# ML estimates for possibly hypothetical materials

ML-r2SCAN+rVV10 run on Tl2AcLaSe4 in P2/m finished: estimated bandgap energy = 1.8 eV
ML-r2SCAN meta-GGA run on trigonal Fe2TaAl in P3m1 finished: estimated bandgap energy = 0.0 eV
ML-r2SCAN meta-GGA run on Co8SiGe3O20 in P-1 finished: estimated bandgap energy = 1.2 eV
ML-r2SCAN meta-GGA run on CsAg2S2 in I4/mmm finished: estimated bandgap energy = 0.0 eV